Task: estimate the ML-DFT-r2SCAN result for Ge12B13O24P13 (P-6).
Answer: volume per atom 17.9 Å3/atom

Task: estimate the ML-r2SCAN+U+rVV10 result for Ti₂PdO₆ (C2/m).
Answer: phonon zero-point energy EZP 75 meV per atom